Surrogate-model predictions for known or invented materials

cubic TiPtGe(110)/cubic InSb(111)A by ML-r2SCAN+rVV10 with HSE06 band edges → CBO (TiPtGe relative to InSb) 1.33 eV
Mn2Pd3Ga in No. 65 by ML-DFT (r2SCAN) → first (lowest) plasmon energy 12.5 eV
BaMgBiO4 in No. 12 by ML-DFT (r2SCAN) → cohesive energy (E_coh) 4.58 eV/atom
YTiSi7Rh4 in P42/mnm by ML-DFT (r2SCAN) → real part of the relative permittivity at 633 nm 7.3
GdIrO3 in No. 63, 300 K by ML-DFT (r2SCAN) → lattice thermal conductivity at a grain size of 100 nm 9.7 W m⁻¹ K⁻¹
BaY4Au2 in P42/mnm by ML-DFT (r2SCAN) → C66 21.0 GPa
CaPdCu2Si2 in P-3m1 by ML-DFT (r2SCAN) → interband ε_2 at 5 eV 7.00
MgIn2SnAs4 in No. 121, Rh interstitial defect (Rh(i)) by ML-r2SCAN+rVV10, against HSE06's band edges → distance of the deepest charge transition level from the closer band edge 0.259 eV